These calculated values have been blurred a little, so none is exact

β-gallium oxide in C2/m, interstitial boron (Bᵢ) diffusion, charge state +3
functional: approximate DFT-HSE06
energy barrier for migration along [0 1 0]: 0.97 eV

hexagonal boron nitride in P6₃/mmc, sulfur–vacancy pair moving on the nitrogen sublattice, charge state +2
functional: approximate DFT-r2SCAN
remark: The guest and the vacancy have formal charges of one sign, so they may repel, and be kept together only by the definition; At the highest saddle the closed shell isn't the lowest electronic state
energy barrier for three-dimensional migration: 5 eV